Estimates for ideal, clean interfaces

ML-predicted r2SCAN+rVV10 predicts that CuPd(110) on NiSi(011) (MnP structure) (remark: this method has passed no lab check, and failed one on pairs that react) has an interfacial cleavage energy of 3.56 J/m2.
ML-predicted r2SCAN+rVV10 gives Ti5Si3(0001) deposited on K2S3(110) (remark: this method failed a lab check: work of separation) a work of separation (WoS) of 3 J/m2.
ML-predicted r2SCAN+rVV10 predicts that RbBr(110) deposited on ZnCN2(110) has a work of separation (WoS) of 0.38 J/m2.
ML-predicted r2SCAN+rVV10 gives Ta2GaC(0001) deposited on CsHgF3(100) (remark: this method failed a lab check: work of separation) a work of separation (WoS) of 4.18 J/m2.
ML-predicted r2SCAN+rVV10 predicts that TiSi2(010) (Cmcm) deposited on Na(110) has a work of separation (WoS) of 1.48 J/m2.
ML-predicted r2SCAN+rVV10 predicts that RbBr(100) deposited on Sc4C3(100) has a work of separation (WoS) of 0.72 J/m2.
ML-predicted r2SCAN+rVV10 gives IrGe4(0001) deposited on Hf(0001) a work of separation (WoS) of 3.98 J/m2.
ML-predicted r2SCAN+rVV10 predicts that TaN-terminated TaN(10−11) (tungsten carbide type) with a TiAl(101) overlayer (remark: this method has passed no lab check, and failed one on pairs that react) has an interfacial cleavage energy of 3.82 J/m2.
ML-predicted r2SCAN+rVV10 predicts that K-terminated cubic perovskite-structured KMgF3(001) with a Fe(110) overlayer (remark: this method failed a lab check: a work of adhesion's change between two substrates) has an interfacial cleavage energy of 0.27 J/m2.
ML-predicted r2SCAN+rVV10 predicts that tetragonal MoO2(100) deposited on cubic La(100) has a work of separation (WoS) of 2.98 J/m2.
ML-predicted r2SCAN+rVV10 gives orthorhombic perovskite-structured YAlO3(100) with a Hf(0001) overlayer (remark: this method failed a lab check: a work of adhesion's change between two substrates) an interfacial cleavage energy of 2.26 J/m2.
ML-predicted r2SCAN+rVV10 predicts that ScRh3(110) deposited on MgAl2O4(110) (remark: this method failed a lab check: work of separation) has a work of separation (WoS) of 1.8 J/m2.
ML-predicted r2SCAN+rVV10 gives Pt2Ge(11-21) deposited on Sc3InN(110) a work of separation (WoS) of 3.29 J/m2.
ML-predicted r2SCAN+rVV10 predicts that Ag2BaGeS4(110) deposited on As2Te3(100) has a work of separation (WoS) of 0.45 J/m2.
ML-predicted r2SCAN+rVV10 gives HoHg(100) deposited on MgI2(0001) (remark: this method failed a lab check: work of separation) a work of separation (WoS) of 0.52 J/m2.
ML-predicted r2SCAN+rVV10 predicts that ZrS(001) deposited on Gd3NbO7(100) (remark: this method failed a lab check: work of separation) has a work of separation (WoS) of 0.9 J/m2.
ML-predicted r2SCAN+rVV10 predicts that Mo3Ge(100) deposited on Nb3Si2(100) has a work of separation (WoS) of 4.56 J/m2.
ML-predicted r2SCAN+rVV10 gives CuSbS2(100) deposited on K2PtS2(001) a work of separation (WoS) of 0.48 J/m2.
ML-predicted r2SCAN+rVV10 predicts that BP(110) deposited on PbTe(100) has a work of separation (WoS) of 0.85 J/m2.
ML-predicted r2SCAN+rVV10 predicts that I41/amd ZrSiO4(110) on I4/mmm RbAgO(110) has a work of separation (WoS) of 0.44 J/m2.
ML-predicted r2SCAN+rVV10 gives YSe(100) deposited on BaMoO3(111) a work of separation (WoS) of 1.42 J/m2.
ML-predicted r2SCAN+rVV10 gives Er(10-10) deposited on TiN(100) a work of separation (WoS) of 2.46 J/m2.
ML-predicted r2SCAN+rVV10 predicts that Cu2GeTe3(121) deposited on Ni3Se2(01-12) has a work of separation (WoS) of 1 J/m2.
ML-predicted r2SCAN+rVV10 gives Mo-terminated CuAl2-structured Mo2B(001) with a La(001) overlayer (remark: this method has passed no lab check, and failed one on pairs that react) an interfacial cleavage energy of 2.9 J/m2.
ML-predicted r2SCAN+rVV10 predicts that Cmcm Pd3Te2(110) on Fm-3m Ag(111) has a work of separation (WoS) of 1.81 J/m2.
ML-predicted r2SCAN+rVV10 predicts that AcH2(111) deposited on Ta2GaC(0001) has a work of separation (WoS) of 2.42 J/m2.
ML-predicted r2SCAN+rVV10 gives Ir3Si(001) deposited on Nb3Ge(111) a work of separation (WoS) of 5.07 J/m2.
ML-predicted r2SCAN+rVV10 predicts that Pbcn W2C(010) on C2/m MgV2O6(001) (remark: this method failed a lab check: work of separation) has a work of separation (WoS) of 2.47 J/m2.
ML-predicted r2SCAN+rVV10 gives Pm-3m BaMoO3(110) on R-3m RbLuS2(0001) (remark: this method failed a lab check: work of separation) a work of separation (WoS) of 0.26 J/m2.
ML-predicted r2SCAN+rVV10 gives ilmenite-structured MgTiO3(0001) with a NiAl(110) overlayer (remark: this method failed a lab check: a work of adhesion's change between two substrates) an interfacial cleavage energy of 0.71 J/m2.
ML-predicted r2SCAN+rVV10 predicts that LiOH(001) deposited on GaAs(100) has a work of separation (WoS) of 0.26 J/m2.
ML-predicted r2SCAN+rVV10 gives Fm-3m ThSe(100) on Fm-3m ScS(100) a work of separation (WoS) of 0.46 J/m2.